Estimates, from a fitted model

ML-estimated lattice constant a [Å]:
Gd0.1Y0.9MnO3 (gadolinium yttrium manganese oxide) (P6_3cm) | 6.79
Mn2CoReO6 (manganese cobalt rhenium oxide) (I4/m) | 6.86
MgNiCl4 (magnesium nickel chloride) (I4_1md) | 5.052
Ba7Sc6Fe2O19 (P63/mmc) | 5.755
LuSn3 (Pm-3m) | 4.565
Al-Be compound AlBe13 (Fm-3c) | 7.67
Dy2SrMn0.25Pd0.75O5 (P4/mbm) | 7.81
Ti2Al0.04Cu0.96N (titanium aluminum copper nitride) (P6_3/mmc) | 3.182
Mn0.91Co0.09NiGe (manganese cobalt nickel germanide) (P6_3/mmc) | 4.324
As1 Cd1 S3 (R-3) | 7.04
Zr0.485Al0.485Se2 (P-3m1) | 4.582
La2Sn17 (R-3m) | 8.33
Al1 C4 N4 Na1 (P-43m) | 6.78
Tm0.96Te0.75I0.25 (Fm-3m) | 6.044
CuCr1.69Si0.31S4 (Fd-3m) | 10.09
K4CdI6 (potassium cadmium iodide) (P4/mnc) | 11.62